# Learned estimates of DFT results for known or invented materials

[ML-r2SCAN+rVV10] Fr2O in Fm-3m: ΔEf = -1.08 eV per atom